Estimates for ideal, clean interfaces

N-terminated tantalum nitride (0001) (tungsten carbide type)/iron(110) interface by estimated r²SCAN+rVV10 (remark: this method has passed no lab check, and failed one on pairs that react) -> work of separation 4.3 J/m²
tetragonal Hf2Ge(112)/cubic cobalt monosilicide (111) junction by estimated r²SCAN+rVV10 -> work of separation 4.2 J/m²
sinoite-structured disilicon dinitride oxide (110)/copper(001) interface by estimated r²SCAN+rVV10 (remark: this method failed its lab check) -> work of separation 1.7 J/m²
hexagonal Ba4Ta2O9(0001)/hexagonal gallium nitride (10-10) junction by estimated r²SCAN+rVV10 -> work of separation 0.9 J/m²
trigonal hafnium ditelluride (0001)/cubic zinc sulfide (111)B junction by estimated r²SCAN+rVV10 (remark: this method failed a lab check: work of separation) -> work of separation 0.4 J/m²
tetragonal TaRu(101)/body-centered cubic molybdenum(100) junction by estimated r²SCAN+rVV10 -> work of separation 4.8 J/m²
orthorhombic zinc monoantimonide (010)/trigonal SrZn2P2(10-11) junction by estimated r²SCAN+rVV10 -> work of separation 0.5 J/m²
I4/mcm Zr2Si(101) on Fm-3m TiN(100) by estimated r²SCAN+rVV10 -> work of separation 1.8 J/m²
tetragonal Nb4N5(100)/B1 neodymium monotelluride (100) junction by estimated r²SCAN+rVV10 -> work of separation 1.9 J/m²
monazite-structured lanthanum phosphate (001)/platinum(001) interface by estimated r²SCAN+rVV10 (remark: this method failed a lab check: a work of adhesion's change between two substrates) -> work of separation 0.9 J/m²
R-3m RbSmSe2(10-11) on Pm-3m BaSnO3(100) by estimated r²SCAN+rVV10 -> work of separation 0.8 J/m²
body-centered cubic niobium(111)/orthorhombic distrontium silicide (010) junction by estimated r²SCAN+rVV10 (remark: this method failed a lab check: work of separation) -> work of separation 2.3 J/m²
cubic ErAuSn(110)/hexagonal beryllium oxide (11-20) junction by estimated r²SCAN+rVV10 -> work of separation 0.9 J/m²
cubic ruthenium aluminide (111)/trigonal tin diselenide (0001) junction by estimated r²SCAN+rVV10 (remark: this method failed a lab check: work of separation) -> work of separation 2.8 J/m²
face-centered cubic platinum(111)/cubic mercuric fluoride (100) junction by estimated r²SCAN+rVV10 (remark: this method failed a lab check: work of separation) -> work of separation 1.5 J/m²
hexagonal carbon(0001)/orthorhombic scandium monogermanide (111) junction by estimated r²SCAN+rVV10 -> work of separation 0.3 J/m²